At the ML-HSE06 + SOC level, the In0.4375Ga0.5625As/In0.4375Ga0.5625P interface on Al0.9375Ga0.0625As(001) (remark: this method failed a lab check) shows a hole barrier from the first layer into the second of 0.6 eV.
According to ML-r²SCAN+rVV10, the (010) surface of ZnCdSe2 [Cm, No. 8] has a surface energy of 0.5 J/m².
According to ML-r2SCAN, amorphous SiO2/HfO2 with a mixed-oxide dipole layer (50% Lu, 50% U) (remark: a learned potential made the glass; this method failed a lab check; the HfO2 is largely crystalline) has a threshold shift of -0.10 V.
According to ML-r2SCAN, the (010) surface of Ag2BiS3 [P-1] has a surface energy of 0.3 J/m².
At the ML-r²SCAN+rVV10 level, amorphous Zn77Ta9Fe8Hf6 oxide (remark: a learned potential made the glass) shows a Young's modulus of 96 GPa.
At the ML-r2SCAN level, Ga2IrSc [Cmcm, No. 63] shows a plasma frequency of 4.8 eV.
According to ML-r2SCAN, Mo8Fe3Al13Nb8Ta2 [I4/mmm, No. 139] has a predicted band gap of 0.0 eV.
According to ML-r²SCAN+rVV10 with HSE06 band edges, Ba2ZnAs2(010) [Ibam] contacted by YB6(110) [Pm-3m] (remark: this method failed a lab check) has an electron barrier of 0.4 eV.
At the ML-r²SCAN with HSE06 band edges level, a Sn self-interstitial (Sn_i) in SnBe2S4 [Pnma, No. 62] (in the growth that favours it most) (remark: further charges may be stable) shows a formation energy with Fermi level in mid gap of 3.0 eV.
According to ML-r²SCAN+rVV10 with HSE06 band edges, Pt(001) on Ta3N5(110) (pseudobrookite structure) has an electron barrier of 0.8 eV.
At the ML-r2SCAN level, In3Zn3Mg10 [P-62m, No. 189] shows a predicted band gap of 0.0 eV.
According to ML-HSE06 + SOC, the GaAs0.625P0.375/Ge interface on GaP0.9375Sb0.0625(001) (remark: this method failed a lab check) has an electron barrier from the first layer into the second of -0.3 eV.
According to ML-r2SCAN, the interface between AuGa2 and 3C-SiC(110) has an interface energy of 1.9 J/m².
At the ML-r²SCAN+U+rVV10 level, Sc3S2O4 [C2/m, No. 12] shows a predicted band gap of 1.4 eV.
At the ML-r²SCAN+rVV10 level, non-crystalline Si0.44Al0.33Mg0.23O1.605 (remark: a learned potential made the glass) shows a density of 2.7 g/cm³.
According to ML-DD-RSH-CAM, a missing O atom (VO) in beta-sodium aluminum dioxide (remark: further charges may be stable) has a transition level above valence band (+1/0) of 4.9 eV.